Surrogate-model predictions

[estimated r2SCAN+rVV10] Fm-3m Ac (110) deposited on Pm-3m SrTiO3 (110) (remark: this method failed a lab check: work of separation): work of separation = 1.8 J/m²
[estimated r2SCAN+rVV10] Cmce LaOS (110) deposited on P-3m1 La2O2Se (0001): work of separation = 0.88 J/m²
[estimated r2SCAN+rVV10] P21/c Ag2SiS3 (10-1) deposited on P-3m1 MgAl2C2 (0001): work of separation = 0.69 J/m²
[estimated r2SCAN+rVV10] P-43m Cu3TaS4 (100) deposited on R-3m LiCoO2 (10-14): work of separation = 0.86 J/m²
[estimated r2SCAN+rVV10] Fm-3m Co (110) deposited on Pnma PdSi (011): work of separation = 3.57 J/m²
[estimated r2SCAN+rVV10] Pnma InSbS3(001) on Imm2 SrSi6N8(010): work of separation = 0.86 J/m²
[estimated r2SCAN+rVV10] Fd-3m YIr2(111) on Pm-3m HoHg(111): work of separation = 3.95 J/m²
[estimated r2SCAN+rVV10] Pm-3m VIr3(100) on R-3m KNdS2(10-14) (remark: this method failed a lab check: work of separation): work of separation = 1.81 J/m²
[estimated r2SCAN+rVV10] P21/m Bi2In4S9(001) on Pnma Sb2S3(100): work of separation = 0.51 J/m²
[estimated r2SCAN+rVV10] Pm-3m ScAl3 (100) deposited on Fd-3m Fe3O4 (100): work of separation = 2.9 J/m²
[estimated r2SCAN+rVV10] I4/mmm Pt2Si(100) on Pnnm RuP2(101) (remark: this method failed a lab check: work of separation): work of separation = 2.58 J/m²
[estimated r2SCAN+rVV10] Ru(0001) on CaO(001) (rock salt structure) (remark: this method failed a lab check: a work of adhesion's change between two substrates): work of separation = 1.01 J/m²
[estimated r2SCAN+rVV10] Li (110) on an anti-anatase-structured Mo2N (100) substrate (remark: this method has passed no lab check, and failed one on pairs that react): work of separation = 2.32 J/m²
[estimated r2SCAN+rVV10] Fm-3m ScSe (100) deposited on P6/mmm LaZn5 (10-10): work of separation = 1.2 J/m²
[estimated r2SCAN+rVV10] P-6m2 WN (10-12) deposited on Fm-3m Ir (110): work of separation = 5.67 J/m²
[estimated r2SCAN+rVV10] Pm-3m ZrRu (110) deposited on Cmcm InBr (010) (remark: this method failed a lab check: work of separation): work of separation = 1.6 J/m²